Values estimated by a neural network for real and hypothetical materials.

formula; space group; theory; modulus of rigidity (G) [GPa]
MgCN2 (magnesium carbodiimide); No. 122; ML-r2SCAN+rVV10; 15.6
AgMn6Pd; No. 123; ML-DFT-r2SCAN; 55
Ni7P4Zr3; No. 12; ML-DFT-r2SCAN; 98
Bi4Pr2Zn; No. 115; ML-DFT-r2SCAN; 28.9
Cr4KO16RbTb2; No. 2; ML-DFT-r2SCAN; 20.1
Sc4AuAg5; P4/mmm; ML-DFT-r2SCAN; 31.5
AsMn2PSb2Tl2; No. 62; ML-DFT-r2SCAN; 17.1
Au2Cu8Ge; No. 12; ML-DFT-r2SCAN; 38.1
AlAuPd2; No. 229; ML-DFT (LDA); 62
Co3Pd2Rh3; No. 160; ML-r2SCAN+rVV10; 95
AcBi2Nb6O21Rb3; No. 43; ML-DFT-r2SCAN; 52
In2PtY6; No. 136; ML-DFT-r2SCAN; 30.3
Hf2Mg2Ti6NiSn; C2/m; ML-DFT-r2SCAN; 52
Ba10Ni2Sb3Se; No. 59; ML-r2SCAN+rVV10; 12.7
Cu4Ni7Pd2Y4; No. 160; ML-DFT-r2SCAN; 53
LiBeGaSi3As6; P21; ML-DFT-r2SCAN; 44.2